Crystal & Space group & Method & Density-of-states mass m$_{d}$* for holes [mₑ] \\
\hline
C12H17KO & P21 & ML-r²SCAN+rVV10 & 9.2 \\
Ba$_{2}$ZrSe$_{4}$ & #11 & ML-r²SCAN+rVV10 & 2.23 \\
ErBiCuSe$_{3}$ & #11 & ML-r²SCAN+rVV10 & 2.29 \\
C$_{12}$H$_{10}$Au$_{2}$O$_{11}$N$_{2}$ & #15 & ML-r²SCAN+rVV10 & 9.4 \\
LiZn2(PO4)2 & P21 & ML-r²SCAN+U & 8.7 \\
Sr$_{4}$(ThP$_{2}$)P$_{2}$ & #62 & ML-r2SCAN meta-GGA & 1.87 \\
LiHCl & #12 & ML-r²SCAN+rVV10 & 6.3 \\
K$_{7}$O$_{2}$F$_{3}$ & #123 & ML-r²SCAN+rVV10 & 7.4 \\
VNb(PO$_{4}$)$_{2}$ & #11 & ML-r²SCAN+U & 9.7 \\
RbURuH$_{6}$ & #216 & ML-r2SCAN meta-GGA & 23.7 \\
K$_{2}$UO$_{2}$(BO$_{3}$) & #63 & ML-r²SCAN+U & 38.4 \\
C$_{12}$H$_{28}$Br$_{4}$P$_{2}$S$_{4}$ & #2 & ML-r²SCAN+rVV10 & 8.4 \\
Ba2LaInTe5 & P-1 & ML-r²SCAN+rVV10 & 1.08 \\
Na$_{2}$CoNpO$_{6}$ & #139 & ML-r²SCAN+U & 3.83 \\
Y4O4IF3 & P4mm & ML-r²SCAN+rVV10 & 4.3 \\
Ba$_{2}$LaGaSe$_{5}$ & #36 & ML-r²SCAN+rVV10 & 1.95 \\